# Predictions of a model fitted to DFT

ML-r2SCAN gives monoclinic Sr3CdSn4O12 in Pm an electronic permittivity of 4.11. ML-r2SCAN+rVV10 gives amorphous Ti40Sr30Si30 oxide (remark: a learned potential made the glass) a formation energy of -3.27 eV/atom. ML-HSE06 predicts that triclinic C9H14Br2O2 in P-1 has an estimated band gap of 5.18 eV. ML-r2SCAN gives hexagonal ZrIrSi in P-62m an estimated band gap of 0.00 eV. ML-r2SCAN+rVV10 predicts that rhombohedral Cs4NbSbS3 in R3m has a mean lattice thermal conductivity with one isotope of each element at 300 K by the Boltzmann equation in r2SCAN of 0.35 W/(m K). ML-r2SCAN predicts that a neutral vacant oxygen site (Va_{O}) in monoclinic Ti3Ge2O8 in P21/c (O-rich limit) has a formation energy of 4.75 eV. ML-r2SCAN+rVV10 gives orthorhombic NdCuTiO4 in Cmme a formation energy of -2.87 eV per atom. ML-r2SCAN+rVV10 gives Ca53Se41Sb6 glass (remark: a learned potential made the glass) a density of 3.46 g/cm³. ML-r2SCAN+rVV10 gives SrCaAsBr in P3m1 an estimated band gap of 2.14 eV. ML-r2SCAN gives a (121) slab of tetragonal Co4Ni16RePt19 in I4 an adsorption energy of N by r2SCAN of -0.81 eV. ML-r2SCAN gives amorphous Mg46Al37Si17 oxide (remark: a learned potential made the glass) a formation energy of -2.98 eV/atom. ML-r2SCAN with HSE06 band edges predicts that a nitrogen-for-oxygen substitution (N_{O}) in cubic Y2(CO3)3 in I213 (remark: further charges may be stable) has a transition level above valence band (0/-1) of 3.17 eV. ML-r2SCAN predicts that Fe as a dilute alloying solute in cubic Bi in Fm-3m has a heat of solution from its element of 1.69 eV. ML-r2SCAN+U gives Lu4Ga5Cu5Ag6O20 in P2/m an electron effective mass of 0.83 electron masses. ML-r2SCAN predicts that orthorhombic Sr3NbAs3S in Pnma has a mean lattice thermal conductivity with one isotope of each element at 300 K by the Boltzmann equation in r2SCAN of 2.60 W/(m K). ML-r2SCAN+rVV10 gives the interface between AgMg(110) and BaO-terminated cubic perovskite-type BaSnO3(001) (remark: this method failed a lab check) a work of separation of 0.71 J/m². ML-r2SCAN+rVV10 gives triclinic H15C4N8Cl3O24 in P-1 a hole mass of 23.6 m_e. ML-r2SCAN gives a TiSb/diamond(001) Schottky junction an interface energy of 3.45 J/m². an ML model of a dielectric-dependent hybrid + spin-orbit coupling gives the Ca0.5Pb0.5SnO3/KTaO3 heterojunction grown on SrTiO3(001) (remark: this method failed a lab check) a hole barrier from the first layer into the second of 1.02 eV. ML-HSE06 + spin-orbit coupling predicts that the GaSb/In0.4375Al0.5Ga0.0625As0.1875Sb0.8125 heterojunction grown on In0.5625Al0.4375As(001) (remark: this method failed a lab check) has an electron barrier from the first layer into the second of -0.03 eV. ML-r2SCAN predicts that Cu8RhB8C31N32 in P1 (remark: without LO-TO splitting) has a highest zone-center phonon of 2572 cm⁻¹. ML-r2SCAN gives amorphous Sn46In31Zn15Ga8 oxide (remark: a learned potential made the glass) a static dielectric constant of 15.0. ML-r2SCAN+rVV10 gives orthorhombic NbBiCl4F4 in Pnnm a formation energy of -2.30 eV per atom. ML-HSE06 + spin-orbit coupling predicts that the In0.8125Al0.1875As/Al0.625Ga0.375As0.6875Sb0.3125 heterojunction grown on GaSb(001) (remark: this method failed a lab check) has an electron barrier from the first layer into the second of 0.70 eV.